Ca4SnP [I4mm, #107] by ML-r2SCAN meta-GGA -> figure of merit ρ0λ 53 ×10⁻¹⁶ Ω m²
SrRh2Pd2B [P4/mmm, #123] by ML-r2SCAN meta-GGA -> figure of merit ρ0λ 13 ×10⁻¹⁶ Ω m²